Surrogate-model predictions

When Pm-3m VRh3(111) on F-43m ZnS(110) is calculated with estimated r²SCAN+rVV10 (remark: this method failed a lab check: work of separation), the work of separation is 1.93 J/m².